# Estimates from a network trained on simulations for real and hypothetical materials

monoclinic AlAg2Ba2 (C2/c); ML-r2SCAN; shear modulus μ: 12.3 GPa
rhombohedral Li4Ag12Te7Se (R3); ML-HSE06 with spin-orbit coupling; predicted band gap Eg: 0.75 eV
CdSe/In0.875Al0.125As on ZnTe(001); ML-HSE06 + SOC (remark: this method failed a lab check); band offset VBM(CdSe) − VBM(In0.875Al0.125As): -0.74 eV
ScNi2Ga on diamond(111); ML-r2SCAN; energy per unit interface area: 2.83 J/m²